barium magnesium selenide Ba2MgSe3 (No. 62)
functional: ML-HSE06 hybrid DFT
ε_∞: 5.0

interface of β-Al1.25In0.5Ga0.25O3 with β-Ga2O3, pseudomorphic on β-Al0.75Ga1.25O3(−201)
functional: an ML model of a dielectric-dependent hybrid+SOC
remark: this method failed a lab check
conduction band offset E_c(β-Ga2O3) − E_c(β-Al1.25In0.5Ga0.25O3): -0.6 eV

silver (No. 225), dilute limit of Ru doping
functional: ML-r2SCAN meta-GGA
enthalpy of dissolution of the solute from its elemental form: 2.0 eV

Al0.1875Ga0.8125N/In0.3125Al0.6875N on Cd0.125Zn0.875O(0001)
functional: ML-HSE06+SOC
remark: this method failed a lab check
conduction band offset E_c(In0.3125Al0.6875N) − E_c(Al0.1875Ga0.8125N): -0.2 eV

intermetallic YAgCo2 (No. 63)
functional: ML-r2SCAN meta-GGA
rigidity modulus: 41 GPa

Sn2Te2P2S7 (P-1), (01-1) surface
functional: ML-r²SCAN+rVV10
surface energy per unit area: 0.2 J/m2

intermetallic Cu10Zn (No. 12), (100) slab
functional: ML-DFT (PBEsol)
WF: 4.7 eV

Rb4H2I3ClO10 (P1), at 300 K
functional: ML-r2SCAN meta-GGA
κ_L (isotopically pure): 0.6 W/m·K

potassium dysprosium sulfide KDyS2 (No. 194), (10-12) slab
functional: ML-r²SCAN+D4
remark: 4f levels left out
VBM depth below vacuum: 4.7 eV

Ir (I-43m), dilute W solute
functional: ML-r2SCAN meta-GGA
enthalpy of dissolution of the solute from its elemental form: -1.3 eV

ZnO(10-10) with a PtIn2 overlayer
functional: ML-r²SCAN with HSE06 band edges
remark: this method failed a lab check
electron injection barrier: 0.1 eV

BeS (F-43m), interstitial C
functional: ML-r²SCAN with HSE06 band edges
remark: further charges may be stable
trap level E_t − E_v (+1/0): 1.8 eV